Hf3Ni3AlSiP [C2221]
functional: ML-r2SCAN
magnetization M: 0.000 μ_B/atom

BaLaNbVO6 [P-421m]
functional: ML-r2SCAN+rVV10
magnetization M: 0.000 μ_B/atom

Sc4C2Al [Cmcm]
functional: ML-r2SCAN
magnetization M: 0.025 μ_B/atom

CuFe(SO3)2 [I-42d]
functional: ML-r2SCAN+U
magnetization M: 0.000 μ_B/atom